Properties predicted by machine learning for known or invented materials

ML-r2SCAN meta-GGA run on triclinic As2 Cr1 Mn3 Ni3 O14 (P-1, No. 2) finished: band gap pressure coefficient = -7 meV/GPa
ML-r2SCAN meta-GGA run on orthorhombic Lu3 Ni2 Zn3 (Cmcm, No. 63) finished: reflectivity (450 nm) = 55 %